Estimates, from a fitted model

# ML-estimated melting point [K]; ML-estimated volume per atom V₀ [Å³]; ML-estimated energy of formation [eV/atom]; ML-estimated Debye temperature [kelvins]
MoS3 1000 19.76 -0.64 277
potassium rubidium praseodymium chloride (K2Rb11Pr3Cl22) 950 34.5 -2.39 167
BeRbSiH7 610 11.90 -0.12 349
In3SbBr6 630 34.5 -0.84 124
potassium beryllium oxide (K6Be8O11) 1500 13.14 -2.54 488
sodium magnesium hydride (Na3MgH5) 790 12.59 -0.28 543
sodium europium fluoride (Na3EuF6) 1200 14.15 -3.45 348
La-Rb-In compound La26Rb8In9 [P4/mbm, tetragonal] 1000 39.7 -0.28 138